| crystal | space group | case | method | remark | result |
|---|---|---|---|---|---|
| Na4CaP6O18 | No. 15 | - | ML-r2SCAN | - | clamped-ion dielectric permittivity ε(∞) 2.34 |
| Ba2CaGa2As4 | No. 185 | - | ML-HSE06 | - | estimated bandgap energy 0.32 eV |
| CaTiN2 | No. 61 | vacant N site (VN) | ML-DD-RSH-CAM | further charges may be stable | acceptor ionization energy (0/−) 2.92 eV |
| Ca3SrY2Sb2O12 | No. 146 | - | ML-r2SCAN | - | ε(0) 17.8 |
| Tl2Ag3BS6 | No. 15 | - | ML-rev-vdW-DF2 | - | formation energy per atom -0.17 eV per atom |
| amorphous GaNbO4 on monolayer MoTe2 | - | - | ML-r²SCAN with hybrid band edges | a learned potential made the glass; this method failed a lab check | ΔE_c (GaNbO4 relative to MoTe2) 0.29 eV |
| calcium magnesium oxide | No. 85 | calculated at 300 K | ML-r2SCAN | - | isotopically pure lattice thermal conductivity 6.0 W/m-K |
| LaPd2Si2 | No. 129 | interchange of one Pd atom and one Si atom, charge: 0 | ML-r2SCAN | - | close anti-site pair energy 0.81 eV |